Ta (tantalum metal) [#229], dilute limit of Pd doping; ML-r²SCAN; ΔH_sol (elemental solute reference): -0.74 eV
amorphous Si36La31Sc20Ta13 oxide; ML-r²SCAN (remark: a learned potential made the glass); form. energy: -3.36 eV per atom
Ir₄AgCo₃ [#47]; ML-r²SCAN; estimated E_gap: 0.00 eV
Hf₂TaN(01-15) surface [#166]; ML-PBEsol; specific surface energy: 2.11 J/m^2
Sc (0001)/Ga₂O₃ (010) (β-gallia type) interface; ML-r2SCAN+rVV10 (remark: this method failed a lab check); ideal work of separation: 4.10 J/m^2
Cd₃CuPtO₆(010) surface [#15]; ML-r²SCAN; specific surface energy: 1.23 J/m^2
WNi₄ contact to β-Ga₂O₃ (-201); ML-r²SCAN; γ_int: 2.09 J/m^2
1L-SnSe₂ supported on Sc (0001); ML-r2SCAN+rVV10; energy per unit area to separate the interface into unrelaxed slabs: 7.67 J/m^2
CaZnF₄ (001)/Rb₂PtS₂ (001) stack; ML-r2SCAN+rVV10 with HSE06 band edges; valence-band offset (CaZnF₄ minus Rb₂PtS₂): -6.48 eV
FrCs₂KMn₃Tl₂Br₁₂ [#13]; ML-r2SCAN+U+rVV10; estimated E_gap: 2.76 eV
amorphous Tb0.8Y0.2O1.5 on GaN; ML-r2SCAN with hybrid band edges (remark: a learned potential made the glass; this method failed a lab check; 4f levels left out); conduction-edge offset (Tb₀.₈Y₀.₂O₁.₅ relative to GaN): 1.25 eV
V5NiAu2 [P-4m2], (102) surface; ML-r²SCAN; specific surface energy: 2.19 J/m^2